These calculated values have been blurred a little, so none is exact.

The pair binding energy (neutral pair from neutral constituents, energy released on pairing) for the (Vac(O)–Ga(Hf)) defect complex in HZO (Pc, No. 7, chemically ordered alloy), according to approximate DFT-HSE06, is about 3.7 eV.
When the (Vac(Mo)–Nb(Mo)) defect complex in 2H-molybdenum disulfide (P6_3/mmc, No. 194) is treated with approximate DFT-HSE06, the pair binding energy (neutral pair from neutral constituents, energy released on pairing) is about 0.7 eV.
Density functional theory with approximate DFT-HSE06 puts the pair binding energy (neutral pair from neutral constituents, energy released on pairing) for the (Ti(Zr)–F(O)) defect complex in monoclinic zirconia at about 2.26 eV.
Estimated pair binding energy (neutral pair from neutral constituents, energy released on pairing) for Si on In's site next to a vacancy of In in CuAu-I ordered InGaAs2 (P-4m2, an ordered alloy) (remark: v_In can rearrange into a lower defect) (approximate DFT-HSE06): about 0.5 eV.
Note that the approximate DFT-HSE06 pair binding energy (neutral pair from neutral constituents, energy released on pairing) for the (Y(Sn)–N(O)) defect complex in tetragonal tin monoxide (remark: N_O–Y_Sn(0) has rearranged away from the named sites) is 0.69 eV.
Result for the (Vac(O)–Al(Hf)) defect complex in ferroelectric orthorhombic hafnium oxide, approximate DFT-HSE06 level, pair binding energy (neutral pair from neutral constituents, energy released on pairing): 4.2 eV.
With exchange and correlation described by approximate DFT-HSE06, the pair binding energy (neutral pair from neutral constituents, energy released on pairing) for the (F(i)–B(C)) defect complex in 4H-silicon carbide is about 3.2 eV.
Approximate DFT-HSE06 pair binding energy (neutral pair from neutral constituents, energy released on pairing) for B on Si's site next to a vacancy of Si in diamond cubic Si (Fd-3m): about 0.91 eV.
Checked the approximate DFT-HSE06 pair binding energy (neutral pair from neutral constituents, energy released on pairing) for the (La(Al)–F(O)) defect complex in α-alumina and got about 1.0 eV.
Within the approximate DFT-HSE06 approximation, the pair binding energy (neutral pair from neutral constituents, energy released on pairing) for the (Mg(Hf)–Al(Hf)) defect complex in baddeleyite-type hafnium oxide (remark: the host may rearrange around Al_Hf–Mg_Hf(0)) takes the value 1.00 eV.
The approximate DFT-HSE06 pair binding energy (neutral pair from neutral constituents, energy released on pairing) for the (H(i)–C(Si)) defect complex in 3C-silicon carbide (F-43m, No. 216) is 2.41 eV.
The predicted pair binding energy (neutral pair from neutral constituents, energy released on pairing) for the (H(i)–F(O)) defect complex in monoclinic hafnium oxide (P2_1/c, No. 14), using approximate DFT-HSE06, is about 3.32 eV.
The pair binding energy (neutral pair from neutral constituents, energy released on pairing) obtained with approximate DFT-HSE06 for Cl on O's site next to F on O's site in monoclinic ZrO2 (P21/c) is about 0.83 eV.
With exchange and correlation described by approximate DFT-HSE06, the pair binding energy (neutral pair from neutral constituents, energy released on pairing) for the (C(N)–C(B)) defect complex in c-boron nitride is 6.71 eV.
Our approximate DFT-HSE06 estimate of the pair binding energy (neutral pair from neutral constituents, energy released on pairing) for the (O(C)–Mg(C)) defect complex in carbon (Fd-3m, No. 227) is about 6.0 eV.
Q: What is the approximate DFT-HSE06 pair binding energy (neutral pair from neutral constituents, energy released on pairing) for Mg on Al's site next to Zn on Al's site in wurtzite AlN (P63mc)? A: about 0.31 eV.
